Approximate values: calculated results with some random noise added.

For Mg at the Zr position adjacent to Al at the Zr position in monoclinic zirconium dioxide (P2_1/c, monoclinic) (remark: the host may rearrange around Al_Zr–Mg_Zr(-1)), the complex binding energy (Al_Zr[1−] + Mg_Zr[0] ⇌ (Al_Zr-Mg_Zr)[1−], isolated defects minus complex) at the approximate hybrid DFT (HSE06) level of theory is 0.5 eV.
Within the approximate PBE0 approximation, the complex binding energy (S_O[2+] + Zr_Hf[0] ⇌ (S_O-Zr_Hf)[2+], isolated defects minus complex) for Zr at the Hf position adjacent to S at the O position in monoclinic hafnia takes the value about -0.07 eV.
The complex binding energy (O_N[1+] + V_N[1−] ⇌ (O_N-V_N)[0], isolated defects minus complex) obtained with approximate DFT (r2SCAN) for a N monovacancy adjacent to O at the N position in c-boron nitride (remark: O_N–v_N can rearrange into a lower defect; v_N can rearrange into a lower defect) is 2.89 eV.
Property: complex binding energy (Be_Ga[1−] + In_Ga[0] ⇌ (Be_Ga-In_Ga)[1−], isolated defects minus complex); system: In at the Ga position adjacent to Be at the Ga position in gallium(III) nitride; approximate DFT (r2SCAN) value: about 0.19 eV.
In the case of an O monovacancy adjacent to C at the Al position in corundum (aluminum oxide) (remark: C_Al–v_O(-2) can rearrange into a lower defect; C_Al–v_O can rearrange into a lower defect; the host may rearrange around C_Al(-2)), the complex binding energy (C_Al[2−] + V_O[0] ⇌ (C_Al-V_O)[2−], isolated defects minus complex) from approximate DFT (r2SCAN) is 2.22 eV.
In this work, the complex binding energy (EF at the CBM, isolated defects minus complex) for Te at the Sb position adjacent to Be at the Ga position in gallium antimonide at the approximate hybrid DFT (HSE06) level is 0.53 eV.
With approximate DFT (r2SCAN), the complex binding energy (P_Si[1+] + V_Hf[0] ⇌ (P_Si-V_Hf)[1+], isolated defects minus complex) for P on Si's site next to a vacancy of Hf in HfSiO4 (I41/amd) (remark: the host may rearrange around P_Si–v_Hf(+1); P_Si–v_Hf can rearrange into a lower defect) is 0.78 eV.
Modelling N on O's site next to N on O's site in monoclinic HfO2 (P21/c) with approximate hybrid DFT (HSE06), one finds that the complex binding energy (EF at midgap, isolated defects minus complex) is -0.2 eV.
The complex binding energy (Ti_Hf[0] + V_O[2+] ⇌ (Ti_Hf-V_O)[2+], isolated defects minus complex) obtained with approximate hybrid DFT (HSE06) for an O monovacancy adjacent to Ti at the Hf position in polar orthorhombic hafnia (Pca2_1, orthorhombic) is 0.90 eV.
The value we adopt for the approximate hybrid DFT (HSE06) complex binding energy (Lu_Hf[1−] + F_i[1−] ⇌ (Lu_Hf-F_i)[2−], isolated defects minus complex) of interstitial F adjacent to Lu at the Hf position in monoclinic hafnia (P2_1/c, monoclinic) (remark: Lu_Hf–F_i can rearrange into a lower defect; F_i can rearrange into a lower defect) is about 0.07 eV.
